Values estimated by a neural network for real and hypothetical materials.

With ML-r2SCAN+rVV10, we obtain for amorphous Si65K35 oxide (remark: a learned potential made the glass) a density of 2.28 g/cm3.

Calculations on amorphous Fe29Ge27Ni33W11 with ML-r2SCAN (remark: a learned potential made the glass) yield a density of 9.76 g/cm3.

With ML-r2SCAN+rVV10, we obtain for glassy Sb52Te42Se6 (remark: a learned potential made the glass) a density of 5.90 g/cm3.

With ML-r2SCAN+rVV10, we obtain for glassy 44.9In2O3·36.2SiO2·18.8WO3 (remark: a learned potential made the glass) a density of 5.81 g/cm3.

Calculations on glassy Ca22P39O39 with ML-r2SCAN (remark: a learned potential made the glass) yield a density of 2.85 g/cm3.

With ML-r2SCAN+rVV10, we obtain for amorphous Hf77Sc16B7 oxynitride with 22% N (remark: a learned potential made the glass) a density of 8.57 g/cm3.

Calculations on glassy 82Y2O3·18Lu2O3 with ML-r2SCAN+rVV10 (remark: a learned potential made the glass) yield a density of 5.81 g/cm3.

Calculations on glassy 88TeO2·12CaO with ML-r2SCAN+rVV10 (remark: a learned potential made the glass) yield a density of 5.35 g/cm3.

Calculations on glassy Fe33Cr8Mo8B51 with ML-r2SCAN (remark: a learned potential made the glass) yield a density of 6.80 g/cm3.

Calculations on non-crystalline Mo58Cu42 with ML-r2SCAN (remark: a learned potential made the glass) yield a density of 9.66 g/cm3.

Calculations on glassy (In2O3)0.333(SnO2)0.45(Ga2O3)0.217 with ML-r2SCAN+rVV10 (remark: a learned potential made the glass) yield a density of 6.42 g/cm3.

With ML-r2SCAN+rVV10, we obtain for glassy Hf0.84La0.11Y0.05O0.678N0.828 (remark: a learned potential made the glass) a density of 9.37 g/cm3.

With ML-r2SCAN, we obtain for non-crystalline Fe50W29Y9P12 (remark: a learned potential made the glass) a density of 10.54 g/cm3.

With ML-r2SCAN+rVV10, we obtain for amorphous Zr74Na20Ba6 oxynitride with 8% N (remark: a learned potential made the glass) a density of 5.04 g/cm3.

Calculations on non-crystalline Co61La19P20 with ML-r2SCAN (remark: a learned potential made the glass) yield a density of 7.22 g/cm3.

With ML-r2SCAN+rVV10, we obtain for glassy 50.4La2O3·49.6HfO2 (remark: a learned potential made the glass) a density of 7.20 g/cm3.

Calculations on glassy La68In17Se15 with ML-r2SCAN+rVV10 (remark: a learned potential made the glass) yield a density of 6.18 g/cm3.

Calculations on amorphous As17Sb12Ga71 with ML-r2SCAN+rVV10 (remark: a learned potential made the glass) yield a density of 5.60 g/cm3.

Calculations on glassy Ga30Ge5Te65 with ML-r2SCAN+rVV10 (remark: a learned potential made the glass) yield a density of 5.38 g/cm3.

Calculations on non-crystalline Ca63Ta23Ni14 with ML-r2SCAN (remark: a learned potential made the glass) yield a density of 3.81 g/cm3.

Calculations on amorphous Ti73Sc27 oxide with ML-r2SCAN+rVV10 (remark: a learned potential made the glass) yield a density of 3.93 g/cm3.

Calculations on amorphous Zn49In45Sb6 oxide with ML-r2SCAN+rVV10 (remark: a learned potential made the glass) yield a density of 6.34 g/cm3.

Calculations on amorphous Cu66Zn19La15 oxide with ML-r2SCAN+rVV10 (remark: a learned potential made the glass) yield a density of 5.83 g/cm3.

With ML-r2SCAN+rVV10, we obtain for amorphous B53Ca47 oxide (remark: a learned potential made the glass) a density of 2.71 g/cm3.

Calculations on glassy 26.1Y2O3·24.4Al2O3·17.6Nb2O5·31.9HfO2 with ML-r2SCAN+rVV10 (remark: a learned potential made the glass) yield a density of 5.57 g/cm3.

With ML-r2SCAN+rVV10, we obtain for amorphous Sb21Te37Se42 (remark: a learned potential made the glass) a density of 5.39 g/cm3.

Calculations on glassy Si0.72Ti0.25Al0.03O0.33N1.104 with ML-r2SCAN+rVV10 (remark: a learned potential made the glass) yield a density of 3.22 g/cm3.

With ML-r2SCAN+rVV10, we obtain for glassy Ga10Se90 (remark: a learned potential made the glass) a density of 4.31 g/cm3.

Calculations on glassy 41.7ZrO2·19Sc2O3·25GeO2·14.3HfO2 with ML-r2SCAN+rVV10 (remark: a learned potential made the glass) yield a density of 5.30 g/cm3.

With ML-r2SCAN+rVV10, we obtain for amorphous Zn12Se78Te10 (remark: a learned potential made the glass) a density of 4.56 g/cm3.

Calculations on amorphous B64Ca21Al15 oxide with ML-r2SCAN+rVV10 (remark: a learned potential made the glass) yield a density of 2.45 g/cm3.

With ML-r2SCAN+rVV10, we obtain for glassy Mg20Ga19Te35Se26 (remark: a learned potential made the glass) a density of 4.77 g/cm3.